SrHfO3(001)/MgSiAs2(110) heterojunction; ML-r2SCAN+rVV10 with HSE06 band edges; valence-band edge of the film above that of the substrate -3.3 eV
Mg2Sn(111)/Ge(110) heterojunction; ML-r2SCAN+rVV10 with HSE06 band edges; valence-band edge of the film above that of the substrate -0.1 eV
LaN(100)/Sr2Ta2O7(010) heterojunction; ML-r2SCAN+rVV10 with HSE06 band edges; valence-band edge of the film above that of the substrate 3.6 eV
Ca2GeO4(010)/VFeSb(110) heterojunction; ML-r2SCAN+rVV10 with HSE06 band edges; valence-band edge of the film above that of the substrate -3.6 eV
Fm-3m PbS(110) on I4mm BaSrTi2O6(100) [perovskite (110)]; ML-r2SCAN+rVV10 with HSE06 band edges; valence-band edge of the film above that of the substrate 2.5 eV
PbZrO3(100)/HgI2(001) heterojunction; ML-r2SCAN+rVV10 with HSE06 band edges; valence-band edge of the film above that of the substrate 0.5 eV
AlInAs2(001) [zincblende (100)]/GeS2(001) heterojunction; ML-r2SCAN+rVV10 with HSE06 band edges; valence-band edge of the film above that of the substrate 2.5 eV
P-62m CaAgP(10-10) on R-3m Ba2PCl(10-14); ML-r2SCAN+rVV10 with HSE06 band edges; valence-band edge of the film above that of the substrate 1.4 eV
MgF2(100)/AlInN2(100) [wurtzite (11-20)] heterojunction, fit 3; ML-r2SCAN+rVV10 with HSE06 band edges; valence-band edge of the film above that of the substrate -4.5 eV
P42/m PdS(110) on I41/amd ScPO4(100); ML-r2SCAN+rVV10 with HSE06 band edges; valence-band edge of the film above that of the substrate 2.6 eV
HfS3(001)/CoSb3(110) heterojunction; ML-r2SCAN+rVV10 with HSE06 band edges; valence-band edge of the film above that of the substrate -1.3 eV
InN(11-20)/PbS(100) heterojunction; ML-r2SCAN+rVV10 with HSE06 band edges; valence-band edge of the film above that of the substrate -1.1 eV
P-3m1 HfS2(0001) on R-3m RbErS2(10-14), fit 2; ML-r2SCAN+rVV10 with HSE06 band edges (remark: 4f levels left out); valence-band edge of the film above that of the substrate -1.2 eV
I-42d CuAlS2(101) on R-3m KPrS2(0001); ML-r2SCAN+rVV10 with HSE06 band edges (remark: 4f levels left out); valence-band edge of the film above that of the substrate -2.4 eV
R-3m KLaO2(0001) on P2/c NiWO4(010); ML-r2SCAN+rVV10 with HSE06 band edges; valence-band edge of the film above that of the substrate 2.7 eV
P63/mmc GaS(0001) on I4/mmm Na4OBr2(001); ML-r2SCAN+rVV10 with HSE06 band edges; valence-band edge of the film above that of the substrate -0.6 eV
RuGa2(111)/GdGaO3(001) heterojunction, fit 2; ML-r2SCAN+rVV10 with HSE06 band edges (remark: 4f levels left out); valence-band edge of the film above that of the substrate 3.9 eV
YOF(01-12)/PtS(100) heterojunction; ML-r2SCAN+rVV10 with HSE06 band edges; valence-band edge of the film above that of the substrate -3.0 eV
Mg2SiO4(100)/SmSF(001) heterojunction; ML-r2SCAN+rVV10 with HSE06 band edges (remark: 4f levels left out); valence-band edge of the film above that of the substrate -0.8 eV
LiF(100)/YFeO3(001) heterojunction; ML-r2SCAN+rVV10 with HSE06 band edges; valence-band edge of the film above that of the substrate -3.6 eV
SrZrN2(10-14)/Si(100) heterojunction; ML-r2SCAN+rVV10 with HSE06 band edges; valence-band edge of the film above that of the substrate -0.8 eV
CuAlSe2(101)/CaMoO4(001) heterojunction; ML-r2SCAN+rVV10 with HSE06 band edges; valence-band edge of the film above that of the substrate 3.5 eV
CdTe(110)/ThOS(001) heterojunction; ML-r2SCAN+rVV10 with HSE06 band edges; valence-band edge of the film above that of the substrate 1.2 eV
P63/mmc LiO(10-10) on Fd-3m Si(111); ML-r2SCAN+rVV10 with HSE06 band edges; valence-band edge of the film above that of the substrate -0.9 eV